Q: What does ML-r2SCAN meta-GGA give for amorphous Mg26B39C35 at 2.136 g/cm³ (remark: a learned potential made the glass)?
A: The static dielectric constant is 13.5.